Properties predicted by machine learning for possibly hypothetical materials (not calculations).

ML-DFT-r2SCAN gives ZrPSe [Immm] a plasma frequency of 1.29 eV.

ML-DFT-r2SCAN predicts that Ge4Ni3Pd [Pm-3m, cubic] has a plasma frequency of 5.84 eV.

ML-DFT-r2SCAN gives Y2CuGe3 [P-6m2] a plasma frequency of 3.82 eV.

ML-DFT-r2SCAN predicts that Sr2Mg3AgAs4 [Imm2] has a plasma frequency of 2.43 eV.